Surrogate-model predictions

ML-r2SCAN+rVV10 run on C2/m Pt3Si(110) on I4/mmm Y2BiO2(001) finished: work of separation per unit area = 3.6 J/m2
ML-r2SCAN+rVV10 run on Pnma ZrPtGe(001) on P-3m1 Ti2O(0001) finished: work of separation per unit area = 4.53 J/m2
ML-r2SCAN+rVV10 run on P63/mmc Zr(10-10) grown on Immm Rb2PtS2(011) (remark: this method failed a lab check: work of separation) finished: work of separation per unit area = 1.34 J/m2
ML-r2SCAN+rVV10 run on P213 CoSi(111) on Fd-3m LaRh2(111) finished: work of separation per unit area = 3.69 J/m2
ML-r2SCAN+rVV10 run on Pm-3m NiAl(110) on P63/mmc AgAlO2(10-10) (remark: this method failed a lab check: work of separation) finished: work of separation per unit area = 1.71 J/m2
ML-r2SCAN+rVV10 run on R-3m PdCoO2(0001) on P42/nmc ZrO2(001) (remark: this method failed a lab check: work of separation) finished: work of separation per unit area = 2.26 J/m2
ML-r2SCAN+rVV10 run on Pnnm RuSb2(010) grown on Pna21 BiInO3(010) finished: work of separation per unit area = 1.12 J/m2
ML-r2SCAN+rVV10 run on Cmcm CaTi2O4(001) grown on P2/c ScNbO4(010) (remark: this method failed a lab check: work of separation) finished: work of separation per unit area = 1.64 J/m2
ML-r2SCAN+rVV10 run on C2/m Ni3Sn4(100) grown on P63mc CdBr2(0001) [4H polytype] (remark: this method failed a lab check: work of separation) finished: work of separation per unit area = 0.6 J/m2
ML-r2SCAN+rVV10 run on Fm-3m Co2MnSi(110) grown on P21/c Ca3WO6(010) (remark: this method failed a lab check: work of separation) finished: work of separation per unit area = 1.43 J/m2
ML-r2SCAN+rVV10 run on P42/mmc PtS(112) grown on I4/mmm Ba2ZnN2(101) finished: work of separation per unit area = 1.22 J/m2
ML-r2SCAN+rVV10 run on Immm Nb3B4(001) grown on Pm-3n V3Sn(100) finished: work of separation per unit area = 4.46 J/m2
ML-r2SCAN+rVV10 run on C2/m HgCdO2(100) on Pbam Pb3O4(100) finished: work of separation per unit area = 0.76 J/m2
ML-r2SCAN+rVV10 run on R-3m B(01-12) grown on Pmc21 AlGaN2(010) [wurtzite (10-10)] finished: work of separation per unit area = 2.9 J/m2
ML-r2SCAN+rVV10 run on Pm-3m ThRh3(100) on P4/nmm SnO(001) (remark: this method failed a lab check: work of separation) finished: work of separation per unit area = 2.36 J/m2
ML-r2SCAN+rVV10 run on Imma BaAg2(112) on Pnma Pt2Ge3(100) finished: work of separation per unit area = 2 J/m2
ML-r2SCAN+rVV10 run on Fm-3m Co2FeAl(111) on Fm-3m Rb2PtCl6(111) (remark: this method failed a lab check: work of separation) finished: work of separation per unit area = 1.21 J/m2
ML-r2SCAN+rVV10 run on Pm-3m TmTl(110) grown on Pmc21 AlGaN2(010) [wurtzite (10-10)] (remark: this method failed a lab check: work of separation) finished: work of separation per unit area = 2.48 J/m2
ML-r2SCAN+rVV10 run on P63/mmc Co(0001) on Pa-3 MgSe2(100) (remark: this method failed a lab check: work of separation) finished: work of separation per unit area = 1.62 J/m2
ML-r2SCAN+rVV10 run on Pm-3m TiIr3(111) grown on R-3m Bi(0001) finished: work of separation per unit area = 1.64 J/m2
ML-r2SCAN+rVV10 run on R-3c Fe2O3(01-12) grown on Fm-3m Ar(110) finished: work of separation per unit area = 0.22 J/m2
ML-r2SCAN+rVV10 run on Pm-3m TiTc(110) grown on P-421c Pd4Se(001) finished: work of separation per unit area = 4.48 J/m2
ML-r2SCAN+rVV10 run on Fm-3m Al(111) on P21/c LaTaO4(001) (remark: this method failed a lab check: work of separation) finished: work of separation per unit area = 0.76 J/m2
ML-r2SCAN+rVV10 run on P63/mmc Cr2AlC(0001) grown on Fd-3m Fe3O4(111) finished: work of separation per unit area = 3.92 J/m2
ML-r2SCAN+rVV10 run on Tl(0001) on top of La-terminated La2SiO5(010) (X1 oxyorthosilicate type) (remark: this method failed a lab check: a work of adhesion's change between two substrates) finished: interface separation energy = 0.56 J/m2
ML-r2SCAN+rVV10 run on I4/mcm W5Si3(100) grown on Pn-3m Ag2O(100) (remark: this method failed a lab check: work of separation) finished: work of separation per unit area = 3.49 J/m2
ML-r2SCAN+rVV10 run on P-6m2 LiPd(10-10) grown on Pm-3m BaMoO3(110) finished: work of separation per unit area = 1.53 J/m2
ML-r2SCAN+rVV10 run on Pmmn Ag3Sn(001) grown on P63/mmc Dy(0001) finished: work of separation per unit area = 2.43 J/m2
ML-r2SCAN+rVV10 run on P-3m1 TiTe2(0001) on P63/mmc AgCoO2(0001) (remark: this method failed a lab check: work of separation) finished: work of separation per unit area = 1.23 J/m2
ML-r2SCAN+rVV10 run on I4/mmm Hf3Te2(001) grown on P42/ncm AuBr(001) (remark: this method failed a lab check: work of separation) finished: work of separation per unit area = 0.25 J/m2
ML-r2SCAN+rVV10 run on Al(111) on top of Bi2O3(010) (bismite type) (remark: this method failed a lab check: a work of adhesion's change between two substrates) finished: interface separation energy = 0.97 J/m2
ML-r2SCAN+rVV10 run on Cmc21 MoP2(010) grown on P42/mnm CrO2(110) finished: work of separation per unit area = 1.34 J/m2